InGaSe3S2 (Cc) by ML-r2SCAN meta-GGA => maximum longitudinal piezoelectric stress coefficient 0.43 C/m2
Ho3AuPt2In2Ga (Amm2) by ML-r2SCAN meta-GGA => elastic constant C12 92 GPa